Formula & Space group & System & Method & Remark & Result \\
\hline
triclinic C$_{10}$H$_{16}$N$_2$O$_4$ & P-1 & - & ML-r2SCAN+rVV10 shifted to the HSE06 gap & - & onset of direct absorption at 1 per μm 5.19 eV \\
monoclinic Cd$_2$Na$_2$S$_3$ & C2/m & - & ML-r2SCAN+rVV10 & - & distance to the next valence band 0.237 eV \\
tetragonal Ga$_2$Rh$_2$La & P4/nmm & - & ML-r²SCAN & - & interband ε2 (0.75 eV) 48.5 \\
tetragonal MnHf$_2$Te$_3$N$_3$ & P4$_2$/nmc & - & ML-r2SCAN+rVV10 & - & universal anisotropy index 4.8 \\
orthorhombic GaCoO$_4$B & Pnma & - & ML-r²SCAN & - & hole polaron binding 350 meV \\
Na5VO5 & Pbcm & (111) surface & ML-r²SCAN & - & filled surface states above valence top 0.387 eV \\
tetragonal OsSb$_4$ & P4/mmm & - & ML-r²SCAN & - & cohesive energy 3.62 eV/atom \\
orthorhombic WBa$_3$N$_4$ & Pnma & - & ML-r2SCAN + SOC & - & valence spin splitting 0.00 meV \\
monoclinic PtNd$_2$CaO$_6$ & P2$_1$/c & for T = 300 K & ML-r²SCAN & - & tunnelling percent of conductivity 10.0 \\
tetragonal Pd$_6$CoTa & I4/mmm & - & ML-r²SCAN & - & least unscreened plasma energy over polarisations 3.30 eV \\
NbO (110) covered by Ni (111) & - & - & ML-r2SCAN+rVV10 & this method failed a lab check & work of adhesion (at most twice the metal's surface energy) 3.29 J/m² \\
orthorhombic LaNiCoV & Pmmm & - & ML-r²SCAN & - & density 7.44 g/cm³ \\